Surrogate-model predictions

orthorhombic FeAl₃Si₂(100) on monoclinic Ga₂O₃(100) by estimated r2SCAN+rVV10 (remark: this method failed a lab check: work of separation) → interfacial work of separation 0.95 J/m²
cubic Ca(111) on cubic RbCl(100) by estimated r2SCAN+rVV10 (remark: this method failed a lab check: work of separation) → interfacial work of separation 0.17 J/m²
tetragonal HfH₂(112) on MoSi2-type TaNi₂(001) by estimated r2SCAN+rVV10 → interfacial work of separation 3.58 J/m²
hexagonal NbN(101̄0) on hexagonal SrAs(101̄0) by estimated r2SCAN+rVV10 (remark: this method failed a lab check: work of separation) → interfacial work of separation 1.33 J/m²
Fm-3m LaH2(111) on Pm-3n V3Ge(111) by estimated r2SCAN+rVV10 → interfacial work of separation 2.55 J/m²
P63/mmc Ru(10-11) on Fm-3m ZrC(100) by estimated r2SCAN+rVV10 → interfacial work of separation 3.39 J/m²
Pu2C3-type Y₂C₃(110) on orthorhombic BaZnF₄(010) by estimated r2SCAN+rVV10 (remark: this method failed a lab check: work of separation) → interfacial work of separation 1.34 J/m²
K(110) in contact with Hf-terminated orthorhombic perovskite-type SrHfO₃(010) by estimated r2SCAN+rVV10 (remark: this method failed a lab check: a work of adhesion's change between two substrates) → interfacial work of separation 0.7 J/m²
orthorhombic Zn₂SnO₄(010) [spinel (110)] on tetragonal FeGa₃(101) by estimated r2SCAN+rVV10 → interfacial work of separation 2.9 J/m²
tetragonal W₂B(101) on cubic Ir(110) by estimated r2SCAN+rVV10 → interfacial work of separation 7.25 J/m²
Li(110) in contact with N-terminated TaN(101̄2) (tungsten carbide type) by estimated r2SCAN+rVV10 (remark: this method has passed no lab check, and failed one on pairs that react) → interfacial work of separation 2.47 J/m²
trigonal PtS₂(0001) on cubic BAs(111)B by estimated r2SCAN+rVV10 → interfacial work of separation 0.91 J/m²
cubic RbCaF₃(100) on post-perovskite CaPtO₃(001) by estimated r2SCAN+rVV10 → interfacial work of separation 1.16 J/m²
hexagonal LaCu₂(101̄1) on CrB-type NiB(110) by estimated r2SCAN+rVV10 → interfacial work of separation 3.49 J/m²
I41md NbAs(001) on Pm-3m NdCd(100) by estimated r2SCAN+rVV10 → interfacial work of separation 3.08 J/m²
orthorhombic Fe₃Al₂Si₄(001) on hexagonal CaAgAs(101̄0) by estimated r2SCAN+rVV10 (remark: this method failed a lab check: work of separation) → interfacial work of separation 2.21 J/m²